Machine-learning estimates, not calculations

| Crystal | Theory | Remark | Interfacial work of separation [J/m2] |
|---|---|---|---|
| MoSi<sub>2</sub> (101) [I4/mmm] on NdGa<sub>2</sub> (10-11) [P6/mmm] | estimated r²SCAN+rVV10 | - | 2.51 |
| Pmmn Cu3Sn(001) on Fm-3m LiF(100) | estimated r²SCAN+rVV10 | this method failed a lab check: work of separation | 0.32 |